Estimates for ideal, clean interfaces

Calculations on copper(111) [Fm-3m]/praseodymium(III) oxide (0001) [P-3m1] with ML-r2SCAN+rVV10 (remark: this method failed a lab check: work of separation) yield a separation work of 1.15 J/m2. Calculations on Mg(0001) on SrMoO3(110) (cubic perovskite structure) with ML-r2SCAN+rVV10 (remark: this method has passed no lab check, and failed one on pairs that react) yield an ideal work of separation (W_sep) of 1.48 J/m2. Calculations on germanium telluride (110) [Fm-3m]/lanthanum oxyfluoride (001) [P4/nmm] with ML-r2SCAN+rVV10 yield a separation work of 0.44 J/m2. Calculations on boron suboxide (10-11) [R-3m]/barium carbonate (100) [Pnma] with ML-r2SCAN+rVV10 yield a separation work of 1.61 J/m2. With ML-r2SCAN+rVV10, we obtain for strontium metaantimonate (10-12) [P-31m]/magnesium germanium nitride (010) [Pna21] a separation work of 2.02 J/m2. Calculations on chromium tetraboride (101) [Pnnm]/strontium cyanamide (01-12) [R-3m] with ML-r2SCAN+rVV10 (remark: this method failed a lab check: work of separation) yield a separation work of 1.13 J/m2. With ML-r2SCAN+rVV10, we obtain for P63/mmc Ti(0001) on Pm-3m TbZn(110) a separation work of 3.1 J/m2. Calculations on zirconium monosilicide (001) [Cmcm]/silicon disulfide (110) [Ibam] with ML-r2SCAN+rVV10 (remark: this method failed a lab check: work of separation) yield a separation work of 0.66 J/m2. Calculations on titanium diselenide (0001) [P-3m1]/distrontium germanide (010) [Pnma] with ML-r2SCAN+rVV10 (remark: this method failed a lab check: work of separation) yield a separation work of 1.27 J/m2. With ML-r2SCAN+rVV10, we obtain for zirconium disilicide (010) [Cmcm]/magnesium ditelluride (100) [Pa-3] (remark: this method failed a lab check: work of separation) a separation work of 2.08 J/m2. Calculations on Ti3InN(100) [Pm-3m]/niobium arsenide (103) [I41md] with ML-r2SCAN+rVV10 yield a separation work of 2.9 J/m2. With ML-r2SCAN+rVV10, we obtain for gallium(001) [Cmce]/TaRu(101) [P4/mmm] a separation work of 3.05 J/m2.